Estimates, from a fitted model

Columns: ML-estimated volume per atom [Å³]; ML-estimated highest phonon frequency [cm⁻¹]
Ta3SiBi2Se11: 24.9, 420
Rb2Te29: 35.4, 160
CeMo2O8: 15.82, 970
Sr0.2Ba2.8BP3O12: 14.47, 1300
Nd5P5I3: 28.6, 320
As3C3H14N2Ni2O12: 9.93, 3100
CoSbC3O3: 18.29, 1900
Rb2Sr3Br5F15: 19.28, 510
TlAs2I3O13: 15.65, 900
Ba4FePO8: 16.56, 920
NaBH3O6F5: 11.58, 2500
RbNb3HgS3C3: 17.99, 870
CeMnB4: 10.23, 920
Ho2(Mn2Sn)3: 18.71, 250
Hf4Fe4Ge7: 15.29, 290
Y5P3S6O7: 16.62, 880